| Compound | Space group | Case | Functional | Result |
|---|---|---|---|---|
| orthorhombic BaSr3Pt | Pmn21, No. 31 | - | ML-r2SCAN+rVV10 | hyperbolic bandwidth 0.000 eV |
| orthorhombic Ca5In2Bi2 | Cmce, No. 64 | - | ML-r2SCAN+rVV10 | rms Fermi velocity ⟨v_F²⟩^(1/2) 2.56 ×10⁵ m/s |
| rock-salt plutonium monoselenide | - | - | ML-r2SCAN+rVV10 | modulus of elasticity 105 GPa |
| tetragonal MgLi2O4 | I41/a, No. 88 | (112) face | ML-r²SCAN | average surface stress (f_xx + f_yy)/2 (positive in tension) 0.88 N/m |
| cubic cesium magnesium hexacyanoferrate(II) | Fm-3m, No. 225 | - | ML-r2SCAN shifted to the HSE06 gap | coefficient of direct absorption for 589 nm light 0.0 per μm |
| HfNb3Ga2Ni18 | P4mm | - | ML-r²SCAN | 400–700 nm absorption cross section per volume of a sphere in water in the small-particle limit 9.6 μm²/μm³ |
| monoclinic Ba5TeO4 | C2/m, No. 12 | - | ML-r²SCAN | E_coh with spin-orbit coupling 4.89 eV per atom |
| WP2(021) deposited on GeF2(011) | - | - | ML-r2SCAN+rVV10 | shortest film–substrate distance 2.04 Å |
| hexagonal TiMo3Se8 | P-6m2, No. 187 | - | ML-r2SCAN shifted to the HSE06 gap + spin-orbit coupling | index of refraction at 589 nm for light polarized perpendicular to the c-axis 4.51 |
| BiYO3 | Pnma | - | ML-r²SCAN | total infrared absorption intensity 5025 km/mol |
| Nd2Al18Co6Pd | Cmc21 | - | ML-r²SCAN | resistivity × MFP along the best axis 15.8 ×10⁻¹⁶ Ω m² |
| Sr2ZnP3Pd3 | P213 | - | ML-r²SCAN | volume per atom 19.0 Å3/atom |
| AgHfRhO4 | Imma | (001) surface, from the bulk band edges | ML-r²SCAN | electron affinity (EA) 3.87 eV |
| orthorhombic Y8Nb3Zn2Cu3Pt12 | Amm2, No. 38 | - | ML-r²SCAN | minimum unscreened plasma energy over polarizations 1.82 eV |
| triclinic InPSe3S | P1, No. 1 | - | ML-r2SCAN+rVV10 and r2SCAN | abs(d_h) 1.81 pC/N |
| orthorhombic (Cl2H5)(H2PO4) | P212121, No. 19 | - | ML-r²SCAN | r2SCAN E_g w/o SOC 6.22 eV |